Machine-learning estimates, not calculations

With ML-estimated r2SCAN+rVV10, we obtain for Re(0001) on a WB(110) (α-MoB structure) substrate (remark: this method has passed no lab check, and failed one on pairs that react) a work of separation W_sep of 4.53 J/m^2.
Calculations on a film of cubic TiIr₃(100) on tetragonal WO₃(001) with ML-estimated r2SCAN+rVV10 (remark: this method failed a lab check: work of separation) yield a work of separation W_sep of 1.76 J/m^2.
Calculations on Pt(111) on Sn-ended Ti2SnC(0001) (211 MAX structure) with ML-estimated r2SCAN+rVV10 (remark: this method has passed no lab check, and failed one on pairs that react) yield a work of separation W_sep of 3.53 J/m^2.
Calculations on a film of tetragonal Ta₂Ni(101) on tetragonal MoO₂(100) with ML-estimated r2SCAN+rVV10 yield a work of separation W_sep of 3.25 J/m^2.
Calculations on a film of tetragonal Zr₃Si(100) on fluorite CaF₂(110) with ML-estimated r2SCAN+rVV10 (remark: this method failed a lab check: work of separation) yield a work of separation W_sep of 1.29 J/m^2.
Calculations on P21/c MoO2(010) on Pm-3m YPd3(111) with ML-estimated r2SCAN+rVV10 yield a work of separation W_sep of 2.05 J/m^2.
Calculations on a film of hexagonal AuSn(101̄0) on tetragonal Nb₃B₂(110) with ML-estimated r2SCAN+rVV10 yield a work of separation W_sep of 3.06 J/m^2.
Calculations on Ag(001) on a NbC(110) (rock salt structure) substrate with ML-estimated r2SCAN+rVV10 (remark: this method has passed no lab check, and failed one on pairs that react) yield a work of separation W_sep of 2.37 J/m^2.
Calculations on a film of hexagonal Sr₃GaN₃(0001) on hexagonal ZnS(0001)A with ML-estimated r2SCAN+rVV10 yield a work of separation W_sep of 1.04 J/m^2.
With ML-estimated r2SCAN+rVV10, we obtain for a film of fluorite-type NiSi₂(111) on hexagonal WC(101̄1) a work of separation W_sep of 3.31 J/m^2.
With ML-estimated r2SCAN+rVV10, we obtain for a film of tetragonal HfO₂(101) on hexagonal CdSe(101̄0) a work of separation W_sep of 0.51 J/m^2.
With ML-estimated r2SCAN+rVV10, we obtain for Ru(0001) on an AlF₃(011̄2) (rhombohedral trifluoride structure) substrate (remark: this method failed a lab check: a work of adhesion's change between two substrates) a work of separation W_sep of 0.45 J/m^2.
Calculations on a film of half-Heusler ThNiSn(110) on β-BeO₂H₂(001) with ML-estimated r2SCAN+rVV10 yield a work of separation W_sep of 0.76 J/m^2.
Calculations on I41/a BaWO4(001) on Fm-3m BaO(100) with ML-estimated r2SCAN+rVV10 yield a work of separation W_sep of 0.64 J/m^2.
Calculations on a film of tetragonal TaTe₄(100) on cubic K₂SnCl₆(110) with ML-estimated r2SCAN+rVV10 (remark: this method failed a lab check: work of separation) yield a work of separation W_sep of 0.18 J/m^2.
With ML-estimated r2SCAN+rVV10, we obtain for a film of tetragonal TaP(001) on rhombohedral IrF₃(101̄4) (remark: this method failed a lab check: work of separation) a work of separation W_sep of 4.46 J/m^2.
With ML-estimated r2SCAN+rVV10, we obtain for Fm-3m Au(110) on Fm-3m HoTe(100) a work of separation W_sep of 1.95 J/m^2.
With ML-estimated r2SCAN+rVV10, we obtain for Cu(111) on a SrMoO₄(112) (scheelite structure) substrate (remark: this method failed a lab check: a work of adhesion's change between two substrates) a work of separation W_sep of 0.7 J/m^2.
With ML-estimated r2SCAN+rVV10, we obtain for Im-3m W(111) on R3m NiS(11-20) a work of separation W_sep of 3.84 J/m^2.
With ML-estimated r2SCAN+rVV10, we obtain for a film of orthorhombic Ge₂ON₂(110) on rhombohedral BiAlO₃(112̄0) a work of separation W_sep of 2.13 J/m^2.
Calculations on Fdd2 Ba3P4(010) on Fm-3m NaCl(100) with ML-estimated r2SCAN+rVV10 yield a work of separation W_sep of 0.29 J/m^2.
Calculations on a film of tetragonal LuVO₄(110) on trigonal CaSb₂O₆(112̄0) with ML-estimated r2SCAN+rVV10 yield a work of separation W_sep of 1.49 J/m^2.
Calculations on Pca21 Bi2MoO6(100) on Fm-3m NaCl(100) with ML-estimated r2SCAN+rVV10 yield a work of separation W_sep of 0.47 J/m^2.
With ML-estimated r2SCAN+rVV10, we obtain for a film of orthorhombic Pd₃S(111) on cubic NiMnSb(111) a work of separation W_sep of 3.42 J/m^2.